Surrogate-model predictions

{"formula": "YSi(111)/LaRh(010) interface", "xc": "surrogate r²SCAN+rVV10", "work of interfacial separation [J/m2]": 1.7}
{"formula": "YRh₂(111)/MgB₂(10-10) interface", "xc": "surrogate r²SCAN+rVV10", "work of interfacial separation [J/m2]": 3.7}
{"formula": "Be(0001)/Mo(111) interface", "xc": "surrogate r²SCAN+rVV10", "work of interfacial separation [J/m2]": 4.23}
{"formula": "SrNbO₃(101)/Sn(110) interface", "xc": "surrogate r²SCAN+rVV10", "work of interfacial separation [J/m2]": 1.34}
{"formula": "P-3m1 Ta2C(10-10) on Immm LiC(101)", "xc": "surrogate r²SCAN+rVV10", "remark": "this method failed a lab check: work of separation", "work of interfacial separation [J/m2]": 2.31}
{"formula": "LiI(100)/Sr₄P₂O(001) interface", "xc": "surrogate r²SCAN+rVV10", "work of interfacial separation [J/m2]": 0.51}
{"formula": "C2/c Ta6S(001) on R-3m RbSmO2(10-14)", "xc": "surrogate r²SCAN+rVV10", "remark": "this method failed a lab check: work of separation", "work of interfacial separation [J/m2]": 1.51}
{"formula": "interface between W(110) and Sr-terminated orthorhombic perovskite-type SrSnO₃(010)", "xc": "surrogate r²SCAN+rVV10", "remark": "this method failed a lab check: a work of adhesion's change between two substrates", "work of separation (WoS) [J/m2]": 1.35}
{"formula": "Ni₃P(110)/NiSb₂(010) interface", "xc": "surrogate r²SCAN+rVV10", "work of interfacial separation [J/m2]": 1.68}
{"formula": "Ru(10-10)/Ni₃Se₂(10-11) interface", "xc": "surrogate r²SCAN+rVV10", "work of interfacial separation [J/m2]": 2.97}
{"formula": "Ta₂AlC(0001)/HoTl(111) interface", "xc": "surrogate r²SCAN+rVV10", "work of interfacial separation [J/m2]": 3.24}
{"formula": "Na(110)/Mo(100) interface", "xc": "surrogate r²SCAN+rVV10", "work of interfacial separation [J/m2]": 1.25}